Estimates, from a fitted model

At room temperature the ML-estimated Debye temperature of As8Ca3Li6Ni6 is approximately 295 K. At room temperature the ML-estimated Debye temperature of La3Rh4 is approximately 182 K.